These calculated values have been blurred a little, so none is exact

When N on O's site next to Ti on Hf's site in monoclinic HfO2 (space group P21/c) is calculated with approximate HSE06 hybrid DFT, the association energy (> 0 is attractive) for N_O[2+] + Ti_Hf[0] ⇌ (N_O–Ti_Hf)[2+] is 0.44 eV.